Estimated by a model fitted to DFT

estimated r2SCAN+rVV10 predicts that Pm-3m CuAu$_{3}$(110) on a P4$_{2}$/mnm TaO$_{2}$(100) substrate has a work of separation per unit area of 0.99 J/m2.
estimated r2SCAN+rVV10 predicts that I4/mmm Pt$_{2}$Si(101) on an I-4 Ti$_{3}$Ge(110) substrate has a work of separation per unit area of 3.42 J/m2.
estimated r2SCAN+rVV10 predicts that Fm-3m Ni(111) on a C2/m TiO(201) substrate has a work of separation per unit area of 3.26 J/m2.
estimated r2SCAN+rVV10 predicts that Fm-3m CaF$_{2}$(111) on a P-3m1 MgAl$_{2}$C$_{2}$(0001) substrate has a work of separation per unit area of 0.6 J/m2.
estimated r2SCAN+rVV10 predicts that Cmcm BaPdS$_{2}$(110) on a Pm-3m BaSnO$_{3}$(110) substrate has a work of separation per unit area of 0.76 J/m2.
estimated r2SCAN+rVV10 gives Cc Cu$_{2}$SiS$_{3}$(010) on a R-3m Sb$_{2}$Te$_{3}$(0001) substrate a work of separation per unit area of 0.28 J/m2.
estimated r2SCAN+rVV10 predicts that I4/mmm TiAl3(112) on Pm-3n Nb3Au(110) has a work of separation per unit area of 3.65 J/m2.
estimated r2SCAN+rVV10 predicts that Cmcm LaRh(001) on a P-3m1 La$_{2}$O$_{3}$(0001) substrate (remark: this method failed a lab check: work of separation) has a work of separation per unit area of 1.1 J/m2.